Estimated by a model fitted to DFT

According to ML-predicted r²SCAN+rVV10, trigonal SnSe2(0001) on a rhombohedral YOF(0001) substrate has a work of separation W_sep of 0.39 J/m².
At the ML-predicted r²SCAN+rVV10 level, cubic InP(110) on a zinc-blende AlSb(100) substrate shows a work of separation W_sep of 1.22 J/m².